Rough figures, taken from calculations and perturbed at random

Q: What does approximate HSE06 hybrid DFT give for a nearest-neighbor H_i–N_O pair in beta-Ga2O3 (remark: N_O–H_i(+5) may not be converged)?
A: The association energy for N_O^•••• + H_i^• ⇌ (N_O-H_i)^••••• (> 0 is attractive) is -0.88 eV.

Task: estimate the approximate HSE06 hybrid DFT result for Al on Si's site next to interstitial Fe in diamond cubic Si (Fd-3m).
Answer: association energy for Fermi level in the middle of the gap (> 0 is attractive) 0.18 eV

Q: What does approximate HSE06 hybrid DFT give for a nearest-neighbor P_Si–P_Si pair in 4H-SiC?
A: The association energy for P_Si^• + P_Si^• ⇌ (P_Si-P_Si)^•• (> 0 is attractive) is -0.39 eV.

Q: What does approximate HSE06 hybrid DFT give for a nearest-neighbor F_i–N_O pair in monoclinic HfO2 (P2_1/c) (remark: N_O–F_i(0) can rearrange into a lower defect; N_O–F_i can rearrange into a lower defect; F_i can rearrange into a lower defect)?
A: The association energy for N_O^• + F_i′ ⇌ (N_O-F_i)^× (> 0 is attractive) is 1.62 eV.

Q: What does approximate HSE06 hybrid DFT give for a nearest-neighbor Li_i–Mg_Ga pair in GaN?
A: The association energy for Fermi level at the valence band maximum (> 0 is attractive) is 0.21 eV.

Task: estimate the approximate HSE06 hybrid DFT result for a nearest-neighbor H_i–N_B pair in h-BN (P6_3/mmc).
Answer: association energy for neutral pair from neutral constituents (> 0 is attractive) 2.7 eV

Q: What does approximate HSE06 hybrid DFT give for Al on Zr's site next to Al on Zr's site in HfZrO4 (Pc) (an ordered alloy)?
A: The association energy for Al_Zr′ + Al_Zr′ ⇌ (Al_Zr-Al_Zr)′′ (> 0 is attractive) is 0.57 eV.

Task: estimate the approximate HSE06 hybrid DFT result for a nearest-neighbor O_i–H_i pair in beta-Si3N4.
Answer: association energy for Fermi level at the valence band maximum (> 0 is attractive) 0.24 eV